Estimated by a model fitted to DFT

| Compound | Symmetry | System | Theory | Remark | Result |
|---|---|---|---|---|---|
| 3C-silicon carbide | - | migration of the As interstitial, charge state +3 | ML-HSE06 | - | migration barrier 3.5 eV |
| α-Al2O3 | R-3c | Sn on Al's site next to interstitial K | ML-estimated HSE06 | - | E_bind for neutral pair from neutral constituents (> 0 is attractive) 3.21 eV |
| monoclinic zirconium dioxide | - | Sr at the Zr position adjacent to B at the Zr position | ML-estimated HSE06 | shallow levels aren't counted | (−/3−) charge transition level above the VBM 1.98 eV |
| monoclinic hafnia | P2_1/c, #14 | F interstitial adjacent to Nb at the Hf position | surrogate HSE06 | - | E_bind for Fermi level at the host's own trapped hole's level (> 0 is attractive) -0.43 eV |
| silicon (Si) | - | Bi substitutional adjacent to an Al substitutional | ML-predicted HSE06 | - | E_bind for neutral pair from neutral constituents (> 0 is attractive) 1.78 eV |
| bixbyite indium(III) oxide | Ia-3, #206 | N interstitial adjacent to Si at the In position | ML-HSE06 | shallow levels aren't counted | (3+/2+) charge transition level above the VBM 1.05 eV |